Output of a DFT surrogate for known or invented materials (not calculations)

Ga7Ni7TeMo7PdAu in Pnma / ML-r²SCAN / plasma frequency: 2.21 eV
PbNi2Re2TeO14 in P3 / ML-r²SCAN+U+rVV10 / formation energy: -1.43 eV per atom
C9H18N4O6 in P-4b2 / ML-r²SCAN+rVV10 / hole mass: 10.8 m_e
P6_3/mmc Ti(10-10)/Pn-3m Cu2O(110) / ML-r²SCAN+rVV10 (remark: this method failed a lab check) / work of separation: 5.49 J/m²
Na(110)–fluorite-type PbF2(110) interface / ML-r²SCAN+rVV10 with HSE06 band edges / electron barrier: 1.25 eV
Co8Ge2B3 in Pmmn / ML-LDA / predicted band gap: 0.00 eV
Sr6Mg11Zn3In8Ga8 in Cmc2_1 / ML-r²SCAN / predicted band gap: 0.00 eV
BaRu on top of a-SiO2 / ML-r²SCAN (remark: a learned potential made the glass; this method failed a lab check) / effective work function: 2.82 eV